| Crystal | Space group | System | Method | Remark | Result |
|---|---|---|---|---|---|
| Ba2LaAg3O6 | P4/mmm | - | ML-r²SCAN | - | bulk modulus 93 GPa |
| RbNa2ZnPbF9 | P2_1 | - | ML-r²SCAN | - | estimated band gap 2.87 eV |
| Ag3VS4 | Pmn2_1 | substitutional Ca impurity at the Ag site | ML-HSE06 | further charges may be stable | donor level (+1/0) above Ev 1.06 eV |
| LaAl0.5In0.5O3/K0.5Na0.5Ta0.75Nb0.25O3, strained to K0.5Na0.5Ta0.75Nb0.25O3 (001) | - | - | an ML model of a dielectric-dependent hybrid with spin–orbit coupling | this method failed a lab check | Ec(K0.5Na0.5Ta0.75Nb0.25O3) - Ec(LaAl0.5In0.5O3) -2.77 eV |
| GdSc2H3O3 | Pnma | - | ML-HSE06 | - | estimated band gap 3.96 eV |
| Se0.57As0.35Ge0.08 glass | - | - | ML-r²SCAN+D3 | a learned potential made the glass | energy of formation -0.06 eV/atom |
| Mn2PdZn9 | C2/m | - | ML-r²SCAN | - | estimated band gap 0.00 eV |
| Bi(0001)/ZrO2(210) (polar orthorhombic hafnia structure) stack | - | - | ML-r²SCAN+rVV10 | this method failed a lab check | interfacial cleavage energy 0.48 J m-2 |
| Pb(001)/CaF2(111) (fluorite type) stack | - | - | ML-r²SCAN+rVV10 | this method failed a lab check | interfacial cleavage energy 0.24 J m-2 |
| Cs2Ba2Te3 | I4/mmm | - | ML-r²SCAN+rVV10 | - | isotopically pure average lattice thermal conductivity at 300 K (r2SCAN, BTE) 0.85 W/m-K |
| amorphous Ge17Si13As9Se61 | - | - | ML-r²SCAN+D3 | a learned potential made the glass | energy of formation -0.23 eV/atom |
| (010) CuMgP2O7 surface | P1 | from the bulk band edges | ML-HSE06 | - | ionisation energy 8.67 eV |
| amorphous As52Zr48 oxynitride with 44% N | - | - | ML-r²SCAN+rVV10 | a learned potential made the glass | Young's modulus 108 GPa |
| Zn2SnGeN4 | Pc | - | ML-r²SCAN | - | isotopically pure average lattice thermal conductivity at 300 K (r2SCAN, BTE) 47 W/m-K |
| Pnma NdRhO3(100) on P63/mmc InSe(0001) | - | - | ML-r²SCAN+rVV10 | this method failed a lab check | work of separation (WoS) 0.53 J m-2 |
| Au(111) on ZrN(110) (rock salt structure) | - | - | ML-r²SCAN+rVV10 | this method failed a lab check | interfacial cleavage energy 2.70 J m-2 |
| Ca3Mg2P32 | Fmm2 | - | ML-r²SCAN | - | effective mass (holes) 2.44 m0 |
| cubic SiGe(110)/tetragonal BaO2(110), coincidence cell 2 | - | - | ML-r²SCAN+rVV10 with HSE06 band edges | - | Ev(SiGe) - Ev(BaO2) 2.24 eV |
| (20-1) Ac2CuP2O surface | C2/m | - | ML-r²SCAN+D4 | - | γ_surf 0.90 J m-2 |
| (011) CoNbF6 surface | P-1 | - | ML-r²SCAN+U | - | γ_surf 0.31 J m-2 |
| cubic DyH2(111)/orthorhombic PbZrO3(100) | - | - | ML-r²SCAN+rVV10 | this method failed a lab check | work of separation (WoS) 0.97 J m-2 |
| Sr4Y3At | R3 | - | ML-r²SCAN+rVV10 | - | estimated band gap 0.00 eV |
| tetragonal Cu2ZnSiTe4(001)/zircon-type ZrSiO4(100) | - | - | ML-r²SCAN+rVV10 with HSE06 band edges | - | Ev(Cu2ZnSiTe4) - Ev(ZrSiO4) 4.73 eV |
| BaC2 | Cmcm | - | ML-r²SCAN | - | shear modulus 20.7 GPa |
| Er6Cu2Al | Immm | - | ML-r²SCAN+rVV10 | - | heat of formation -0.24 eV/atom |
| Rh2Sn on Si(111), with segregated As | - | - | ML-r²SCAN | - | interface energy E_int -0.70 J m-2 |
| Cs2LiCoF6 | Fm-3m | - | ML-r²SCAN | - | heat of formation -2.75 eV/atom |
| (11-1) Hf4CN surface | P2_1/c | - | ML-r²SCAN | - | work function φ 3.43 eV |
| ZnCdSe (Zn fraction 0.3125)/In0.75Ga0.25As0.3125P0.6875, strained to InP (001) | - | - | ML-HSE06 with spin–orbit coupling | this method failed a lab check | Ev(Zn0.3125Cd0.6875Se) - Ev(In0.75Ga0.25As0.3125P0.6875) -0.51 eV |
| Al0.59P0.33Ge0.08Ox glass | - | - | ML-r²SCAN | a learned potential made the glass | zero-frequency dielectric constant 6.09 |
| Cu2Pt3 | P-1 | (012) surface | ML-r²SCAN | - | γ_surf 1.66 J m-2 |
| Si0.375Ge0.625/Si0.78125Ge0.21875 on Ge(110) | - | - | ML-HSE06 with spin–orbit coupling | this method failed a lab check | Ev(Si0.375Ge0.625) - Ev(Si0.78125Ge0.21875) 0.22 eV |